These calculated values have been blurred a little, so none is exact

α-quartz SiO2, Mg at a site normally held by Si in the first coordination shell of Ge on the Si sublattice by approximate HSE06 -> binding energy of the pair in charge state -1 0.25 eV